Estimates from a network trained on simulations for materials that may not exist (not calculations)

ML-r2SCAN run on amorphous Zn67In21W6Ga6 oxide (remark: a learned potential made the glass) finished: static relative permittivity εr = 15